According to ML-HSE06+D3, TeOF2 (P2_1/c) has a formation enthalpy of -1.71 eV per atom.

According to ML-r²SCAN+rVV10, Ge24H24N6O8S2Zn (P-1) has a formation enthalpy of -0.41 eV per atom.

According to ML-r2SCAN, BaCu2In (Pnma) has a formation enthalpy of -0.20 eV per atom.

At the ML-r²SCAN+rVV10 level, Ba6La2Se3S8 (P63) shows a formation enthalpy of -2.22 eV per atom.